Calculated results with some random noise added

Task: estimate the approximate HSE06 result for the Al vacancy beside N at an O site in θ-Al2O3 (remark: N_O–v_Al(+4) may not be converged; N_O–v_Al can rearrange into a lower defect).
Answer: +4/+3 charge-state transition energy above the VBM 0.4 eV

Q: What does approximate HSE06 give for the nearest-neighbour configuration of one S atom in place of a host O atom and C substituting for O in monoclinic HfO2 [P21/c] (remark: a level of C_O–S_O may be missing)?
A: The transition level for 0/-2 relative to the VBM is 3.97 eV.